Surrogate-model predictions

We ran surrogate r2SCAN+rVV10 on P4/mmm TiAl(101) on Pm-3n Nb3Pt(110) and found that its separation work is 4.3 J/m².

When strontium nitride iodide (11-20) on dicalcium germanide (001) is calculated with surrogate r2SCAN+rVV10, the separation work is 0.8 J/m².

We ran surrogate r2SCAN+rVV10 on CoPt(101) on barium oxide (100) (remark: this method failed a lab check: work of separation) and found that its separation work is 0.9 J/m².

We ran surrogate r2SCAN+rVV10 on Nb3S4(10-10) on PrMg(111) and found that its separation work is 2 J/m².